Rough figures, taken from calculations and perturbed at random.

Within approximate dielectric-dependent hybrid+SOC, the electron barrier from the first layer into the second for Ba0.5Sr0.5Zr0.25Hf0.75O3/SrHfO3 on Ba0.5Sr0.5Zr0.25Hf0.75O3(001) (remark: this method failed a lab check: barrier for electrons) comes to about 0.50 eV.
Next is β-Al0.25In0.25Ga1.5O3/β-(AlxGa1−x)2O3 (x = 0.375) (substrate: β-Ga2O3(001)) (remark: this method failed a lab check: barrier for holes), where approximate dielectric-dependent hybrid+SOC puts the hole barrier from the first layer into the second at about -0.10 eV.
In this work, the segregation energy (from the interior of Al0.25Ga0.75As) for N replacing As at the interface between Al0.25Ga0.75As and the GaAs(001) substrate (1.56×10¹⁴ per cm²) at the approximate r²SCAN level is about 0.0 eV.
Entry for Zn in place of Al or In at the interface of In0.5Al0.5As on InP(001) (1.43×10¹⁴ per cm²): approximate HSE06 segregation energy (from the interior of In0.5Al0.5As) = about 0.03 eV.
As for K hopping between interstitial positions in AlN (aluminum nitride) (charge state +1) (remark: r2SCAN's barrier changed by +0.34 eV from the smaller supercell to the larger, so it may not be converged in the cell's size), the migration barrier (within the (0 0 1) plane) with approximate HSE06 comes out at 0.24 eV.
